Surrogate-model predictions:

CoFeHfPd (space group P4/n) / ML-r²SCAN / lightness (L*) 79.2
tetragonal Hf3Te2(001)/monoclinic Y2SiO5(11-1) interface / ML-r²SCAN+rVV10 / smallest cross-interface atomic separation 2.99 Å